At the ML-r2SCAN+U level, monoclinic YTiSi₂O₇ (C2) (at 300 K) shows a monoisotopic lattice thermal conductivity of 7.2 W m⁻¹ K⁻¹.

At the ML-r2SCAN+rVV10 level, cubic CeNdAs₂P₈ (F-43m) (temperature: 300) shows an average lattice thermal conductivity κL at 300 K without isotope scattering (Boltzmann transport equation, r2SCAN) of 2.68 W m⁻¹ K⁻¹.

At the ML-r²SCAN level, cubic NdHO (F-43m) (temperature: 300) shows an average lattice thermal conductivity κL at 300 K without isotope scattering (Boltzmann transport equation, r2SCAN) of 28.5 W m⁻¹ K⁻¹.

According to ML-r2SCAN+U, monoclinic manganese cobalt oxide Mn₂Co₃O₈ (C2/m) (at 300 K) has a monoisotopic lattice thermal conductivity of 36 W m⁻¹ K⁻¹.

According to ML-r²SCAN, triclinic NaNdMnWO₆ (P1) (at 300 K) has a monoisotopic lattice thermal conductivity of 3.09 W m⁻¹ K⁻¹.

According to ML-r2SCAN+rVV10, tetragonal ordered Ga₀.₂Al₀.₈Sb (I-4) (temperature: 300) has an average lattice thermal conductivity κL at 300 K without isotope scattering (Boltzmann transport equation, r2SCAN) of 42 W m⁻¹ K⁻¹.

At the ML-r2SCAN+rVV10 level, orthorhombic strontium magnesium bismuth selenide Sr₃MgBi₆Se₁₄ (I222) (at 300 K) shows a monoisotopic lattice thermal conductivity of 0.51 W m⁻¹ K⁻¹.

At the ML-r²SCAN level, cubic titanium iron ruthenium germanide TiFeRuGe (F-43m) (at 300 K) shows a monoisotopic lattice thermal conductivity of 28.9 W m⁻¹ K⁻¹.

According to ML-r2SCAN+rVV10, monoclinic ordered In₀.₅Ga₀.₅S (P2₁/m) (temperature: 300) has an average lattice thermal conductivity κL at 300 K without isotope scattering (Boltzmann transport equation, r2SCAN) of 4.5 W m⁻¹ K⁻¹.

According to ML-r²SCAN, Ca5CuS6 (C2/m) (at 300 K) has a monoisotopic lattice thermal conductivity of 2.35 W m⁻¹ K⁻¹.

According to ML-r²SCAN, orthorhombic sodium uranium oxide Na₂UO₄ (Pccn) (at 300 K) has a monoisotopic lattice thermal conductivity of 2.47 W m⁻¹ K⁻¹.

According to ML-r2SCAN+rVV10, monoclinic magnesium aluminum telluride Mg₄Al₂Te₇ (C2) has an average lattice thermal conductivity κL at 300 K without isotope scattering (Boltzmann transport equation, r2SCAN) of 4.3 W m⁻¹ K⁻¹.

At the ML-r²SCAN level, monoclinic ErAl₃BrO₅F (Cc) (at 300 K) shows a monoisotopic lattice thermal conductivity of 5.5 W m⁻¹ K⁻¹.

According to ML-r²SCAN, BeAl2Si2O8 (I41/acd) has an average lattice thermal conductivity κL at 300 K without isotope scattering (Boltzmann transport equation, r2SCAN) of 25.6 W m⁻¹ K⁻¹.

According to ML-r²SCAN, tetragonal strontium holmium zinc oxide SrHo₂ZnO₅ (P4/mbm) (temperature: 300) has an average lattice thermal conductivity κL at 300 K without isotope scattering (Boltzmann transport equation, r2SCAN) of 2.99 W m⁻¹ K⁻¹.

At the ML-r²SCAN level, monoclinic mercury beryllium bromide HgBe₃Br₈ (Cc) (at 300 K) shows a monoisotopic lattice thermal conductivity of 0.308 W m⁻¹ K⁻¹.

According to ML-r²SCAN, rhombohedral indium molybdenum oxide In₆MoO₁₂ (R-3) (at 300 K) has a monoisotopic lattice thermal conductivity of 2.32 W m⁻¹ K⁻¹.

According to ML-r²SCAN, triclinic K₂SnSi₆O₁₅ (P-1) (at 300 K) has a monoisotopic lattice thermal conductivity of 1.55 W m⁻¹ K⁻¹.

At the ML-r²SCAN level, tetragonal beryllium cadmium oxide BeCd₄O₅ (I4/m) shows an average lattice thermal conductivity κL at 300 K without isotope scattering (Boltzmann transport equation, r2SCAN) of 3.7 W m⁻¹ K⁻¹.

According to ML-r²SCAN, orthorhombic GaSbSe (Pnma) (temperature: 300) has an average lattice thermal conductivity κL at 300 K without isotope scattering (Boltzmann transport equation, r2SCAN) of 5.7 W m⁻¹ K⁻¹.

At the ML-r2SCAN+rVV10 level, monoclinic potassium protactinium selenide K₅PaSe₅ (C2/m) (at 300 K) shows a monoisotopic lattice thermal conductivity of 1.34 W m⁻¹ K⁻¹.

According to ML-r2SCAN+rVV10, Ba2Hf3Se8 (C2/m) (at 300 K) has a monoisotopic lattice thermal conductivity of 1.65 W m⁻¹ K⁻¹.

According to ML-r²SCAN, Ba2TiBe2GeO8 (P-1) (at 300 K) has a monoisotopic lattice thermal conductivity of 3.6 W m⁻¹ K⁻¹.

According to ML-r²SCAN, SrMg(SO4)2 (R-3) (at 300 K) has a monoisotopic lattice thermal conductivity of 2.22 W m⁻¹ K⁻¹.

At the ML-r2SCAN+rVV10 level, Ag8GaRh7S16 (C2/m) shows an average lattice thermal conductivity κL at 300 K without isotope scattering (Boltzmann transport equation, r2SCAN) of 3.5 W m⁻¹ K⁻¹.

According to ML-r2SCAN+rVV10, monoclinic sodium copper telluride NaCuTe₂ (P2₁/c) (temperature: 300) has an average lattice thermal conductivity κL at 300 K without isotope scattering (Boltzmann transport equation, r2SCAN) of 0.71 W m⁻¹ K⁻¹.

At the ML-r2SCAN+U level, monoclinic AsCrO₃ (C2/m) (at 300 K) shows a monoisotopic lattice thermal conductivity of 10.2 W m⁻¹ K⁻¹.

According to ML-r²SCAN, rhombohedral calcium magnesium tin phosphide Ca₂Mg₆SnP₆ (R-3) has an average lattice thermal conductivity κL at 300 K without isotope scattering (Boltzmann transport equation, r2SCAN) of 2.77 W m⁻¹ K⁻¹.

According to ML-r²SCAN, trigonal strontium calcium ruthenium hydride SrCa₂RuH₈ (P-3m1) has an average lattice thermal conductivity κL at 300 K without isotope scattering (Boltzmann transport equation, r2SCAN) of 6.2 W m⁻¹ K⁻¹.

At the ML-r2SCAN+rVV10 level, triclinic lithium sodium selenide LiNaSe (P-1) (temperature: 300) shows an average lattice thermal conductivity κL at 300 K without isotope scattering (Boltzmann transport equation, r2SCAN) of 2.34 W m⁻¹ K⁻¹.

At the ML-r²SCAN level, tetragonal ordered Sn₀.₁₂₅Ge₀.₅Si₀.₃₇₅ (I-42m) (temperature: 300) shows an average lattice thermal conductivity κL at 300 K without isotope scattering (Boltzmann transport equation, r2SCAN) of 47 W m⁻¹ K⁻¹.

At the ML-r2SCAN+rVV10 level, monoclinic Ca₅Tb₄Sc₆Te₆Se₁₄ (P2/m) (at 300 K) shows a monoisotopic lattice thermal conductivity of 3.20 W m⁻¹ K⁻¹.